Within ML-r2SCAN+rVV10 with HSE06 band edges, Na2O(111) covered by Fe(110) is found to have a Schottky barrier Φn of 2.42 eV. the Si0.5Ge0.4375Sn0.0625–Ge1−xSnx (x = 0.0625) heterointerface on a (001) ZnSe substrate was studied in ML-HSE06 with spin–orbit coupling (remark: this method failed a lab check), where its ΔEc (Ge0.9375Sn0.0625 relative to Si0.5Ge0.4375Sn0.0625) equals 0.11 eV. Within ML-r2SCAN+U, LiAl5O2N4 [Pmc21, No. 26] (T/K = 300) is found to have an isotopically pure lattice thermal conductivity of 63 W/m·K. the MoSb/amorphous ZrO2 interface was studied in ML-r²SCAN (remark: a learned potential made the glass), where its work of separation W_sep without relaxation equals 0.37 J/m2.